Estimates, from a fitted model

# ML-estimated band gap [eV]; ML-estimated characteristic Debye temperature [kelvins]; ML-estimated formation enthalpy [eV per atom]
In$_2$FeS$_{3.74}$Se$_{0.26}$ (Fd$\bar{3}$m), 1.41 269 -0.69
zirconium manganese selenide (ZrMn$_2$Se$_6$), 0.97 222 -0.89
Cs2SeI6, 1.30 103 -0.77
B$_2$ClGdO$_4$, 6.09 427 -2.99
KBa$_{0.25}$B$_5$Pb$_{0.75}$O$_9$, 3.17 372 -2.52
zirconium titanium sulfide (Zr$_{0.16}$Ti$_{0.84}$S$_3$), 1.11 327 -1.30
terbium vanadium cadmium oxide (TbVCd$_2$O$_6$), 2.99 351 -2.42
In11.33Bi14.67S38, 1.40 211 -0.50
terbium vanadium yttrium sulfide (TbV$_2$YS$_8$), 1.52 281 -1.42
C$_{4.9}$Se$_{0.1}$H$_7$, 3.30 300 -0.03
zirconium gallium nitride (Zr$_3$Ga$_2$N$_6$), 2.33 540 -1.28
Ca0.95Eu0.05Cl2, 5.93 269 -2.77
Ag$_6$Eu$_3$S$_{14}$Si$_3$Sn, 2.22 219 -0.99
BaGe$_4$P$_7$Sc (P6$_3$mc), 1.31 365 -0.51
silver indium selenide (Ag$_3$InSe$_3$) (C2/c), 0.98 155 -0.33
AgSn$_{0.28}$Sb$_{0.72}$Se$_2$, 0.74 181 -0.25
La0.05Tb0.95ScO3 (Pnma), 5.67 526 -3.92
LiTi2AuO6, 2.53 436 -2.39
I$_2$LaS$_2$Sb, 2.13 164 -1.20
sodium palladium oxide (Na$_2$PdO$_2$), 1.69 373 -1.30
S$_2$Sb$_2$Se$_3$Sr$_2$, 1.45 212 -1.18
Gd$_2$Rb$_2$S$_9$Sb$_2$, 2.06 205 -1.23
gallium copper sulfide (Ga$_{1.9}$Cu$_{0.1}$S$_{2.8}$), 2.65 311 -0.98
NdHoO3, 5.35 403 -3.83